# Surrogate-model predictions for possibly hypothetical materials

ScFe3Zn2 [P6/mmm]
functional: ML-r²SCAN
plasmonic quality factor −ε_1/ε_2 at 633 nm: 0.26

Mn5Cu4 [C2/m]
functional: ML-r²SCAN
plasmonic quality factor −ε_1/ε_2 at 633 nm: 0.10

Sr2PdAl3Ga4 [P4mm]
functional: ML-r²SCAN
plasmonic quality factor −ε_1/ε_2 at 633 nm: 0.18

Al8In2Ga [Immm]
functional: ML-r²SCAN
plasmonic quality factor −ε_1/ε_2 at 633 nm: 1.50

Ca3Ni26Sn5 [P-3m1]
functional: ML-r²SCAN
plasmonic quality factor −ε_1/ε_2 at 633 nm: 0.38

SePt2Cu [P4/mmm]
functional: ML-r²SCAN
plasmonic quality factor −ε_1/ε_2 at 633 nm: 0.12

Zr8Bi [I4/mmm]
functional: ML-r²SCAN
plasmonic quality factor −ε_1/ε_2 at 633 nm: 0.18

Pt8Al2Si [C2/m]
functional: ML-r²SCAN
plasmonic quality factor −ε_1/ε_2 at 633 nm: 0.17

LaMoF [P4/nmm]
functional: ML-r²SCAN
plasmonic quality factor −ε_1/ε_2 at 633 nm: 0.00

ZrCrB2 [Amm2]
functional: ML-r²SCAN
plasmonic quality factor −ε_1/ε_2 at 633 nm: 0.03

CaYFe8Ge6Ir8 [R3m]
functional: ML-r²SCAN
plasmonic quality factor −ε_1/ε_2 at 633 nm: 0.00

Ba2Pd2Ag [Fdd2]
functional: ML-r²SCAN
plasmonic quality factor −ε_1/ε_2 at 633 nm: 0.04

CaLu6Al6Os9 [Cmmm]
functional: ML-r²SCAN
plasmonic quality factor −ε_1/ε_2 at 633 nm: 0.04

Pt2CuMg4 [R-3m]
functional: ML-r²SCAN
plasmonic quality factor −ε_1/ε_2 at 633 nm: 1.11

Fe7Ru [P4/mmm]
functional: ML-r²SCAN
plasmonic quality factor −ε_1/ε_2 at 633 nm: 0.05

ErNi10Ga2 [P4/nmm]
functional: ML-r²SCAN
plasmonic quality factor −ε_1/ε_2 at 633 nm: 0.37

Mg2LiCo3 [R-3m]
functional: ML-r²SCAN
plasmonic quality factor −ε_1/ε_2 at 633 nm: 0.51

Ca6Pd5Ag [Cmmm]
functional: ML-r²SCAN
plasmonic quality factor −ε_1/ε_2 at 633 nm: 1.63

Pd8InAs2 [Pmna]
functional: ML-r²SCAN
plasmonic quality factor −ε_1/ε_2 at 633 nm: 0.29

BaSrHf6Ir2 [P3]
functional: ML-r²SCAN
plasmonic quality factor −ε_1/ε_2 at 633 nm: 0.04

Sn4SbGe5 [I4/mmm]
functional: ML-r²SCAN
plasmonic quality factor −ε_1/ε_2 at 633 nm: 1.39

Sr2RhAuIn4 [Amm2]
functional: ML-r²SCAN
plasmonic quality factor −ε_1/ε_2 at 633 nm: 0.11

Y6Ni2Pt [Immm]
functional: ML-r²SCAN
plasmonic quality factor −ε_1/ε_2 at 633 nm: 0.12

Sc15Al12Ir2Ru [Pmm2]
functional: ML-r²SCAN
plasmonic quality factor −ε_1/ε_2 at 633 nm: 0.08

CuCr5Se8 [C2/m]
functional: ML-r2SCAN+rVV10
plasmonic quality factor −ε_1/ε_2 at 633 nm: 0.00

BaLaMg [P4/nmm]
functional: ML-r²SCAN
plasmonic quality factor −ε_1/ε_2 at 633 nm: 0.57

LaRh4Al6 [I-42m]
functional: ML-r²SCAN
plasmonic quality factor −ε_1/ε_2 at 633 nm: 0.24

Cu6Be5Ge [P2/m]
functional: ML-r²SCAN
plasmonic quality factor −ε_1/ε_2 at 633 nm: 0.47

Gd5Mg24 [I-43m]
functional: ML-r²SCAN
plasmonic quality factor −ε_1/ε_2 at 633 nm: 0.88

SnNb6Ag6 [Immm]
functional: ML-r²SCAN
plasmonic quality factor −ε_1/ε_2 at 633 nm: 0.18

LaMnAu4 [F222]
functional: ML-r²SCAN
plasmonic quality factor −ε_1/ε_2 at 633 nm: 0.20

YPdAu4 [C2/m]
functional: ML-r²SCAN
plasmonic quality factor −ε_1/ε_2 at 633 nm: 0.21